These calculated values have been blurred a little, so none is exact

| Formula | System | Functional | -2/-3 charge-state transition energy above the VBM [eV] |
|---|---|---|---|
| ferroelectric orthorhombic HfO2 | one Ti atom in place of a host Hf atom as a nearest neighbour of the N-on-O substitution | approximate HSE06 | 5.61 |